Machine-learning estimates for materials that may not exist (not calculations).

Within ML-r2SCAN+rVV10 with HSE06 band edges, a C substitutional on P (C_{P}) in B2AsP in R3m, rhombohedral (remark: further charges may be stable) is found to have an acceptor ionization energy (0/1−) of 0.05 eV.
Rb vacancy in Rb2Hf2Pd3S9 in Pc was studied in ML-r2SCAN+rVV10 with HSE06 band edges (remark: further charges may be stable), where its acceptor ionization energy (0/1−) equals 0.29 eV.